Surrogate-model predictions

{"compound": "monoclinic HfO2", "space_group": "P21/c", "system": "Ti-Be pair (Ti_Hf–Be_Hf)", "method": "surrogate HSE06", "remark": "shallow levels aren't counted", "trap level Et − Ev (3-/4-) [eV]": 5.64}
{"compound": "α-quartz SiO2", "system": "Li-vacancy pair (Li_i–Vac_O)", "method": "ML-estimated HSE06", "remark": "shallow levels aren't counted", "trap level Et − Ev (0/-) [eV]": 6.63}
{"compound": "molybdenite (MoS2)", "space_group": "P63/mmc", "system": "vacancy-Ca pair (Vac_S–Ca_Mo)", "method": "ML-predicted HSE06", "remark": "shallow levels aren't counted", "trap level Et − Ev (-/2-) [eV]": 0.92}
{"compound": "zinc blende GaAs", "space_group": "F-43m", "system": "Si-Hf pair (Si_Ga–Hf_Ga)", "method": "ML-predicted HSE06", "remark": "shallow levels aren't counted", "trap level Et − Ev (+/0) [eV]": 1.33}
{"compound": "2H-AlN", "system": "Na-Ti pair (Na_i–Ti_Al)", "method": "surrogate HSE06", "remark": "shallow levels aren't counted", "trap level Et − Ev (0/-) [eV]": 5.52}
{"compound": "monoclinic ZrO2", "system": "Se-S pair (Se_O–S_O)", "method": "ML-predicted HSE06", "remark": "shallow levels aren't counted", "trap level Et − Ev (4+/2+) [eV]": 1.52}
{"compound": "monoclinic InGaZnO4", "space_group": "P2/m", "system": "Zr-Fe pair (Zr_Zn–Fe_Ga), ordered alloy phase", "method": "ML-HSE06", "remark": "shallow levels aren't counted", "trap level Et − Ev (2+/+) [eV]": 1.94}
{"compound": "4H-SiC", "system": "vacancy-Si pair (Vac_Si–Si_C)", "method": "surrogate HSE06", "remark": "shallow levels aren't counted", "trap level Et − Ev (3+/2+) [eV]": 0.02}